Estimates for ideal, clean interfaces

an YMg(100) (Pm-3m)/Ti3SiC2(0001) (P6_3/mmc) junction was studied in surrogate r2SCAN+rVV10, where its ideal work of separation (W_sep) equals 3.5 J m⁻².

Within surrogate r2SCAN+rVV10, a Sr2ZnN2(001) (I4/mmm)/CaCl2(110) (Pnnm) junction is found to have an ideal work of separation (W_sep) of 0.36 J m⁻².

a SrNb4O6(001) (P4/mmm)/LuPd(100) (Pm-3m) junction was studied in surrogate r2SCAN+rVV10, where its ideal work of separation (W_sep) equals 2.39 J m⁻².

Within surrogate r2SCAN+rVV10, a Co(0001) (P6_3/mmc)/Ti(0001) (P6_3/mmc) junction is found to have an ideal work of separation (W_sep) of 5.15 J m⁻².

a FeAl6(001) (Cmcm)/Nb3Pt(111) (Pm-3n) junction was studied in surrogate r2SCAN+rVV10, where its ideal work of separation (W_sep) equals 4.29 J m⁻².

a NbPd3(112) (I4/mmm)/Nb(111) (Im-3m) junction was studied in surrogate r2SCAN+rVV10, where its ideal work of separation (W_sep) equals 3.87 J m⁻².

a CoB(210) (Pnma)/TiAl(001) (P4/mmm) junction was studied in surrogate r2SCAN+rVV10, where its ideal work of separation (W_sep) equals 5.15 J m⁻².

a Ni(100) (Fm-3m)/Pt2Si(101) (I4/mmm) junction was studied in surrogate r2SCAN+rVV10, where its ideal work of separation (W_sep) equals 3.34 J m⁻².

a TaRu(101) (P4/mmm)/ThGe(100) (Fm-3m) junction was studied in surrogate r2SCAN+rVV10, where its ideal work of separation (W_sep) equals 3.13 J m⁻².

Within surrogate r2SCAN+rVV10, a Nb6C5(11-1) (C2/m)/NbIr(101) (P4/mmm) junction is found to have an ideal work of separation (W_sep) of 3.74 J m⁻².

a ScGe2(021) (Cmcm)/InGaP2(100) (P-4m2) [zincblende (110)] junction was studied in surrogate r2SCAN+rVV10 (remark: this method failed a lab check: work of separation), where its ideal work of separation (W_sep) equals 1.47 J m⁻².

Within surrogate r2SCAN+rVV10, a ThN(111) (Fm-3m)/Mg(10-11) (P6_3/mmc) junction is found to have an ideal work of separation (W_sep) of 1.77 J m⁻².

Within surrogate r2SCAN+rVV10, C2/c NdNbO4(22-1) on P-1 Bi4O7(010) is found to have an ideal work of separation (W_sep) of 0.77 J m⁻².

Within surrogate r2SCAN+rVV10, I4/mcm Mo2B(101) on Cmcm ScGe(111) is found to have an ideal work of separation (W_sep) of 3.24 J m⁻².

Within surrogate r2SCAN+rVV10, Fd-3m ScNi2(110) on Pm-3n Mo3Ga(110) is found to have an ideal work of separation (W_sep) of 5.76 J m⁻².

Within surrogate r2SCAN+rVV10, an Y2C(0001) (R-3m)/Pd2Si(0001) (P-62m) junction is found to have an ideal work of separation (W_sep) of 3.55 J m⁻².

Within surrogate r2SCAN+rVV10, an Y2BiO2(101) (I4/mmm)/Ir3Si(001) (I4/mcm) junction is found to have an ideal work of separation (W_sep) of 2.29 J m⁻².

Within surrogate r2SCAN+rVV10, a SiGe(110) (F-43m)/Sc2Se3(001) (Fddd) junction is found to have an ideal work of separation (W_sep) of 1.32 J m⁻².

Pm-3m ThRh3(110) on Fd-3m Mg2GeO4(110) was studied in surrogate r2SCAN+rVV10 (remark: this method failed a lab check: work of separation), where its ideal work of separation (W_sep) equals 2.55 J m⁻².

Within surrogate r2SCAN+rVV10, a Hf5Ge3(10-10) (P6_3/mcm)/KZnF3(110) (Pm-3m) junction (remark: this method failed a lab check: work of separation) is found to have an ideal work of separation (W_sep) of 2.12 J m⁻².

a MnPt(101) (P4/mmm)/CrB(010) (Cmcm) junction was studied in surrogate r2SCAN+rVV10, where its ideal work of separation (W_sep) equals 4.33 J m⁻².

Within surrogate r2SCAN+rVV10, a TiAl3(001) (I4/mmm)/Hf2Si(211) (I4/mcm) junction is found to have an ideal work of separation (W_sep) of 3.42 J m⁻².

a Sn(100)/GeO2(100) (rutile type) stack was studied in surrogate r2SCAN+rVV10 (remark: this method failed a lab check: a work of adhesion's change between two substrates), where its separation work equals 0.44 J m⁻².

a RbNdO2(10-14) (R-3m)/Y3TaO7(100) (C222_1) junction was studied in surrogate r2SCAN+rVV10, where its ideal work of separation (W_sep) equals 1.31 J m⁻².